Machine-learning estimates, not calculations

Formula	Space group	System	Functional	Remark	Result
HfZrO4	Pc	N-on-O substitution next to the Cu_Hf substitutional defect, an ordered alloy	estimated HSE06	-	charge-neutral pair binding energy 3.43 eV
h-BN	P63/mmc	O_N substitution beside lithium at a boron site	surrogate HSE06	shallow levels aren't counted	transition level above valence band (0/-1) 1.53 eV
α-Al2O3	-	sodium substituting for aluminum paired with an oxygen atom at an interstitial site	surrogate HSE06	-	binding energy of the complex formed via Na_Al(+1) + O_i(+1) → Na_Al–O_i(+2) 1.32 eV
fluorite CaF2	-	Si on F's site next to interstitial K	ML-estimated HSE06	-	neutral-state association energy 5.24 eV
wurtzite BeO	P63mc	single B atom replacing Be adjacent to substitutional Ga on the Be site	ML-HSE06	-	energy lowering upon pairing, B_Be(-4) + Ga_Be(-1) → B_Be–Ga_Be(-5) -0.11 eV
α-SnO	-	Cu_i-F_i complex	surrogate HSE06	-	binding energy for Cu_i(+1) + F_i(-1) → Cu_i–F_i(0) 0.53 eV
ZnTe	F-43m	As interstitial in charge state +3, zinc-blende	estimated HSE06	-	energy barrier for diffusion (excluding formation) 0.98 eV
monoclinic HfO2	-	interstitial O atom and Fe occupying one Hf site side by side	estimated HSE06	-	binding energy (positive if they attract) (between neutral defects) 0.71 eV
wurtzite AlN	-	complex of an As_N substitution and As replacing a N atom	estimated HSE06	shallow levels aren't counted	location of ε(+1/0) above the valence band edge 1.97 eV
tungstenite (WS2)	P63/mmc	complex of Mo on the W sublattice and the Si-on-S substitution at nearest-neighbour separation	estimated HSE06	-	pair binding energy at total charge -2 -0.15 eV
zinc-blende AlAs	-	Ta(Al) diffusing via V(Al) [-1]	ML-predicted r2SCAN	-	energy barrier for diffusion (excluding formation) 2.06 eV
3C-SiC	-	single K atom replacing C immediately neighbouring Fe on the Si sublattice	ML-predicted HSE06	-	charge-conserving binding energy for Fe_Si(0) + K_C(+1) → Fe_Si–K_C(+1) 1.5 eV
Y3Al5O12	Ia-3d	interstitially diffusing B carrying total charge -1, garnet	ML-predicted r2SCAN	-	migration barrier 1.35 eV
hexagonal La2O3	P-3m1	Cu on La's site next to Ti on La's site	surrogate HSE06	shallow levels aren't counted	thermodynamic charge transition level (-1/-2) from the valence band 4.09 eV
zinc-blende ZnSe	F-43m	complex of iron at a zinc site and a lithium atom occupying a zinc site	estimated HSE06	-	binding energy with pair and constituents neutral 0.71 eV
monoclinic ZrO2	-	Na interstitial and substitutional F on the O site side by side	ML-HSE06	-	binding energy for F_O(0) + Na_i(0) → F_O–Na_i(0) 0.42 eV
bixbyite In2O3	Ia-3	Li at a site normally held by In next to interstitial F	surrogate HSE06	-	neutral-state association energy 1.2 eV
tetragonal SrTiO3	-	Be replacing a Sr atom paired with Sr replacing a Ti atom	ML-predicted HSE06	shallow levels aren't counted	energy of the +2/+1 transition below the conduction band bottom 2.83 eV
α-quartz SiO2	-	F replacing an O atom paired with substitutional Zn on the Si sublattice	ML-HSE06	-	energy lowering upon pairing, F_O(+1) + Zn_Si(-2) → F_O–Zn_Si(-1) 4 eV
In0.5Ga0.5As, with In and Ga in alternate (001) planes (the real alloy is mostly random)	-	mobile interstitial Co, q = +2	ML-estimated r2SCAN	-	kinetic barrier to long-range diffusion 0.43 eV
Mo	-	Cd_Mo–V_Mo pair, bcc	ML-predicted r2SCAN	-	hopping barrier for long-range diffusion 1.56 eV
InGaZnO4	P2/m	single Li atom replacing Zn and Re occupying one Zn site on neighbouring sites, an ordered alloy	ML-predicted HSE06	shallow levels aren't counted	ε(+3/+2) − E_V 1.34 eV
zincite (ZnO)	-	Zn_i interstitial beside a Li atom at an interstitial site	ML-estimated HSE06	-	binding energy (positive if they attract) (Li_i(+1) + Zn_i(+2) → Li_i–Zn_i(+3)) -0.82 eV
beta-Ga2O3	-	N occupying one O site as a nearest neighbour of the K-on-Ga substitution	ML-predicted HSE06	shallow levels aren't counted	-2/-3 level below the conduction band minimum 0.58 eV